SiBi₂Te₃ in Pm was studied in ML-r2SCAN+rVV10, where its rms Fermi velocity equals 4.17 ×10⁵ m/s.